ML estimates for materials that may not exist

With ML-DFT-HSE06, we obtain for Fe substituting for Rh (Fe<sub>Rh</sub>) in rhodium gallium oxide Rh<sub>3</sub>Ga<sub>5</sub>O<sub>12</sub> (Ia-3d) (remark: further charges may be stable) a (0/+) thermodynamic transition level above the valence band edge of 0.2 eV.
Calculations on Pt substituting for Mg (Pt<sub>Mg</sub>) in barium magnesium nitride Ba<sub>2</sub>MgN<sub>2</sub> (I4/mmm) with ML-DFT-HSE06 (remark: further charges may be stable) yield a (0/+) thermodynamic transition level above the valence band edge of 0.6 eV.
Calculations on Se on Zn's site in CdZnSe2 (P-4m2) with ML-r²SCAN with HSE06 band edges (remark: further charges may be stable) yield a (0/+) thermodynamic transition level above the valence band edge of 0.4 eV.
With ML-r²SCAN with HSE06 band edges, we obtain for the Cu self-interstitial (Cu<sub>i</sub>) in La<sub>2</sub>AgCuO<sub>2</sub>S<sub>2</sub> (P-4m2) (remark: further charges may be stable) a (0/+) thermodynamic transition level above the valence band edge of 2.3 eV.
Calculations on Sn vacancy in NaCd2Sn3O8(OH) (P-1) with ML-DFT-HSE06 (remark: further charges may be stable) yield a (0/+) thermodynamic transition level above the valence band edge of 1.2 eV.
Calculations on Ho on Ca's site in Ca2CdAs2 (Cmc21) with ML-r²SCAN+rVV10 with HSE06 band edges (remark: further charges may be stable; 4f levels left out) yield a (0/+) thermodynamic transition level above the valence band edge of 1.5 eV.
With ML-DFT-HSE06, we obtain for H in an interstitial position (H<sub>i</sub>) in LiBe<sub>3</sub>B<sub>19</sub>C<sub>8</sub> (Cc) (remark: further charges may be stable) a (0/+) thermodynamic transition level above the valence band edge of 1.7 eV.
Calculations on Nb substituting for Te (Nb<sub>Te</sub>) in Ra<sub>2</sub>OTe (P4/nmm) with ML-DD-RSH-CAM (remark: further charges may be stable) yield a (0/+) thermodynamic transition level above the valence band edge of 2.3 eV.
With ML-DFT-HSE06, we obtain for an O monovacancy (V<sub>O</sub>) in mercury calcium oxide HgCa<sub>2</sub>O<sub>3</sub> (R-3m) (remark: further charges may be stable) a (0/+) thermodynamic transition level above the valence band edge of 1.8 eV.
With ML-r²SCAN with HSE06 band edges, we obtain for Fe substituting for Mg (Fe<sub>Mg</sub>) in columbite MgNb<sub>2</sub>O<sub>6</sub> (remark: further charges may be stable) a (0/+) thermodynamic transition level above the valence band edge of 3.2 eV.
With ML-r²SCAN+rVV10 with HSE06 band edges, we obtain for F substituting for S (F<sub>S</sub>) in silver tantalum sulfide Ag<sub>3</sub>TaS<sub>4</sub> (P-43m) (remark: further charges may be stable) a (0/+) thermodynamic transition level above the valence band edge of 1.6 eV.
With ML-r²SCAN with HSE06 band edges, we obtain for Cl substituting for O (Cl<sub>O</sub>) in silver gold oxide AgAuO<sub>2</sub> (P2<sub>1</sub>/c) (remark: further charges may be stable) a (0/+) thermodynamic transition level above the valence band edge of 1.5 eV.
With ML-DFT-HSE06, we obtain for Mg on Cu's site in SrCuSeF (P4/nmm) (remark: further charges may be stable) a (0/+) thermodynamic transition level above the valence band edge of 2.4 eV.
With ML-DFT-HSE06, we obtain for Te on P's site in AlGeP (P3m1) (remark: further charges may be stable) a (0/+) thermodynamic transition level above the valence band edge of 1.2 eV.
Calculations on Te on K's site in KNaTa2O6 (Fm-3m) with ML-DFT-HSE06 (remark: further charges may be stable) yield a (0/+) thermodynamic transition level above the valence band edge of 3.4 eV.
With ML-DFT-HSE06, we obtain for N substituting for Se (N<sub>Se</sub>) in ullmannite-type BiIrSe (remark: further charges may be stable) a (0/+) thermodynamic transition level above the valence band edge of 0.4 eV.